MnPTe4 bilayer by ML-r2SCAN+rVV10 (remark: this method failed a lab check) -> W_sep 0.37 J/m2
InI(OH)2 bilayer by ML-r2SCAN+rVV10 (remark: this method failed a lab check) -> W_sep 0.47 J/m2
TiNbTe4 bilayer by ML-r2SCAN+rVV10 (remark: this method failed a lab check) -> W_sep 0.37 J/m2
CrSe2 bilayer by ML-r2SCAN+rVV10 (remark: this method failed a lab check) -> W_sep 0.44 J/m2
NbNi2Te3 bilayer by ML-r2SCAN+rVV10 (remark: this method failed a lab check) -> W_sep 0.36 J/m2
ThScSe6 bilayer by ML-r2SCAN+rVV10 (remark: this method failed a lab check) -> W_sep 0.35 J/m2
GeAs2 bilayer by ML-r2SCAN+rVV10 (remark: this method failed a lab check) -> W_sep 0.32 J/m2
As2O3 bilayer by ML-r2SCAN+rVV10 (remark: this method failed a lab check) -> W_sep 0.28 J/m2
(IO)2SO4 bilayer by ML-r2SCAN+rVV10 (remark: this method failed a lab check) -> W_sep 0.27 J/m2
bilayer ThGeS4 by ML-r2SCAN+rVV10 (remark: this method failed a lab check) -> W_sep 0.29 J/m2
bilayer GaOI by ML-r2SCAN+rVV10 (remark: this method failed a lab check) -> W_sep 0.23 J/m2
Ti2PNb2 bilayer by ML-r2SCAN+rVV10 (remark: this method failed a lab check) -> W_sep 0.41 J/m2
CuGaP2Se6 bilayer by ML-r2SCAN+rVV10 (remark: this method failed a lab check) -> W_sep 0.28 J/m2
EuHBr2 bilayer by ML-r2SCAN+rVV10 (remark: this method failed a lab check) -> W_sep 0.25 J/m2
Na2MgTe2O6(H2O)2 bilayer by ML-r2SCAN+rVV10 (remark: this method failed a lab check) -> W_sep 0.40 J/m2
GaNH3F3 bilayer by ML-r2SCAN+rVV10 (remark: this method failed a lab check) -> W_sep 0.54 J/m2
TcTe3Br bilayer by ML-r2SCAN+rVV10 (remark: this method failed a lab check) -> W_sep 0.29 J/m2
NaSnPO3F(OH) bilayer by ML-r2SCAN+rVV10 (remark: this method failed a lab check) -> W_sep 0.57 J/m2
bilayer Nb2Se3 by ML-r2SCAN+rVV10 (remark: this method failed a lab check) -> W_sep 0.37 J/m2
BL WSe2 (SG #160) by ML-r2SCAN+rVV10 (remark: this method failed a lab check) -> W_sep 0.35 J/m2
CrI3 bilayer by ML-r2SCAN+rVV10 (remark: this method failed a lab check) -> W_sep 0.21 J/m2
VBr2 bilayer by ML-r2SCAN+rVV10 (remark: this method failed a lab check) -> W_sep 0.21 J/m2
BL ZrNI (SG #59) by ML-r2SCAN+rVV10 (remark: this method failed a lab check) -> W_sep 0.26 J/m2
ScOBr bilayer by ML-r2SCAN+rVV10 (remark: this method failed a lab check) -> W_sep 0.21 J/m2
MnI2Te4 bilayer by ML-r2SCAN+rVV10 (remark: this method failed a lab check) -> W_sep 0.29 J/m2
Sb2S3 bilayer by ML-r2SCAN+rVV10 (remark: this method failed a lab check) -> W_sep 0.29 J/m2
AuI bilayer by ML-r2SCAN+rVV10 (remark: this method failed a lab check) -> W_sep 0.26 J/m2
TaPtTe5 bilayer by ML-r2SCAN+rVV10 (remark: this method failed a lab check) -> W_sep 0.35 J/m2
Mg2Al2S5 bilayer by ML-r2SCAN+rVV10 (remark: this method failed a lab check) -> W_sep 0.25 J/m2
bilayer GeTeS by ML-r2SCAN+rVV10 (remark: this method failed a lab check) -> W_sep 0.27 J/m2
Bi2Te2S bilayer by ML-r2SCAN+rVV10 (remark: this method failed a lab check) -> W_sep 0.29 J/m2
bilayer TiPtS4 by ML-r2SCAN+rVV10 (remark: this method failed a lab check) -> W_sep 0.33 J/m2